V(110) bonded to fluorite-type BaF2(110) by ML-r2SCAN+rVV10 (remark: this method failed a lab check) → work of separation 0.71 J/m2